Approximate values from a learned model for possibly hypothetical materials (not calculations)

a-Pb<sub>0.69</sub>Si<sub>0.16</sub>Ti<sub>0.08</sub>Ba<sub>0.07</sub>O<sub>1.24</sub> by ML-r2SCAN meta-GGA (remark: a learned potential made the glass) -> static dielectric constant ε<sub>0</sub> 17.8
BiMoAs2O8 (P21/c) by ML-r2SCAN+U -> hole effective mass 5.9 m_e
monoclinic Li<sub>4</sub>InTcO<sub>6</sub> (#5) by ML-r2SCAN meta-GGA -> m<sub>e</sub>* 4.8 m_e
junction between β-Al<sub>0.75</sub>In<sub>0.5</sub>Ga<sub>0.75</sub>O<sub>3</sub> and β-(In<sub>0.125</sub>Ga<sub>0.875</sub>)<sub>2</sub>O<sub>3</sub>, strained to β-Al<sub>0.75</sub>Ga<sub>1.25</sub>O<sub>3</sub> (010) by an ML model of a dielectric-dependent hybrid+SOC (remark: this method failed a lab check) -> barrier height for holes going from β-Al<sub>0.75</sub>In<sub>0.5</sub>Ga<sub>0.75</sub>O<sub>3</sub> to β-In<sub>0.25</sub>Ga<sub>1.75</sub>O<sub>3</sub> 0.10 eV
triclinic K<sub>3</sub>V<sub>2</sub>Ge<sub>3</sub>BW<sub>3</sub>O<sub>23</sub> (#2) by ML-r2SCAN meta-GGA -> m<sub>e</sub>* 12.0 m_e
monoclinic BiRuIrTeGe<sub>2</sub> (#7) by ML-optB86b-vdW -> estimated band gap 0.00 eV
tetragonal Mg(NH<sub>2</sub>)F (#107) by ML-r2SCAN meta-GGA (remark: without LO-TO splitting) -> highest-frequency Γ mode without LO–TO splitting 3519 cm-1
AgBO2 (Pna21), neutral O vacancy, O-rich by ML-r2SCAN+rVV10 -> energy of formation 4.04 eV
orthorhombic LiRhTiO<sub>4</sub> (#74) by ML-HSE06 hybrid DFT -> estimated band gap 2.72 eV
monoclinic Sr<sub>12</sub>RhPt<sub>5</sub> (#12), Sr<sub>i</sub> migration, path: the easiest by ML-r2SCAN+rVV10 on a learned potential's paths -> diffusion barrier 0.52 eV
orthorhombic Rb<sub>3</sub>Bi<sub>5</sub>Cu<sub>2</sub>S<sub>10</sub> (#58) by ML-HSE06 hybrid DFT -> estimated band gap 1.50 eV
4H-SiC channel with an a-Ba<sub>0.9</sub>B<sub>0.1</sub>O<sub>1.05</sub> dielectric by ML-r2SCAN with hybrid band edges (remark: a learned potential made the glass; this method failed a lab check) -> conduction band offset (barrier for electrons) -0.43 eV
tetragonal ThSnS (#129), (001)-oriented surface by ML-RPBE -> CO adsorption energy using the revised PBE functional of Hammer, Hansen and Nørskov -0.38 eV
rhombohedral HfSn<sub>15</sub>S<sub>32</sub> (#166) by ML-r2SCAN meta-GGA -> m<sub>e</sub>* 0.44 m_e
Pt/diamond(001) by ML-r2SCAN meta-GGA -> interface energy 3.59 J m⁻²
cubic Fr<sub>2</sub>Ni<sub>2</sub>(SO<sub>4</sub>)<sub>3</sub> (#198) by ML-HSE06 hybrid DFT (remark: without LO-TO splitting) -> highest-frequency Γ mode without LO–TO splitting 1263 cm-1
a-SiBO<sub>x</sub>N<sub>y</sub> (Si:B = 94:6, O:N = 85:15) by ML-r2SCAN+rVV10 (remark: a learned potential made the glass) -> mass density 2.31 g/cm³
Pd5GaSe (P4/mmm) by ML-r2SCAN meta-GGA -> bulk modulus K 153 GPa
Pt(110)/single-layer GaS junction by ML-r2SCAN+rVV10 -> unrelaxed work of separation W<sub>sep</sub> 1.27 J m⁻²
cubic TiW<sub>3</sub>Mn<sub>4</sub> (#229) by ML-r2SCAN, from the Fermi surface -> mean free-carrier plasma frequency ω<sub>pl</sub> 4.61 eV
monoclinic MoO<sub>2</sub>(10-1) on top of KTaO<sub>3</sub>(110), lattice match 2 by ML-r2SCAN+rVV10 (remark: this method failed a lab check) -> work of separation per unit area 1.82 J m⁻²
GaAg2Bi2S4Cl3 (P-1), (011) surface by ML-BEEF-vdW, on RPBE's structures -> adsorption energy ΔE_O calculated with the BEEF-vdW functional 1.84 eV
Bi<sub>3</sub>Se<sub>4</sub>(0001) on a Ca<sub>4</sub>P<sub>2</sub>O(001) substrate by ML-r2SCAN+rVV10 with HSE06 band edges (remark: this method failed a lab check) -> n-type SBH 1.43 eV
amorphous B0.6Hf0.4O1.7 on 3C-SiC by ML-r2SCAN with hybrid band edges (remark: a learned potential made the glass; this method failed a lab check) -> conduction band offset (barrier for electrons) 2.96 eV